triclinic MgIn₂Cl₃S in P1 by ML-r2SCAN+rVV10 and r2SCAN → (k_t²)_max 6.73 %